Surrogate-model predictions

| Crystal | Symmetry | System | Functional | Remark | Result |
|---|---|---|---|---|---|
| wurtzite AlN | - | As at the N position next to a H interstitial | ML-predicted DFT-HSE06 | shallow levels aren't counted | transition level above valence band (+3/+2) 0.26 eV |
| alpha-quartz SiO2 | P3221 | interstitial C next to interstitial Fe | ML-DFT-HSE06 | shallow levels aren't counted | transition level above valence band (0/-1) 5.42 eV |
| rutile SnO₂ | P4₂/mnm | Mg at the Sn position next to a N interstitial | ML-estimated DFT-HSE06 | shallow levels aren't counted | transition level above valence band (+3/+2) 0.02 eV |
| zincite (ZnO) | - | C at the O position next to Mg at the Zn position | ML-predicted DFT-HSE06 | shallow levels aren't counted | transition level above valence band (+2/+1) 0.86 eV |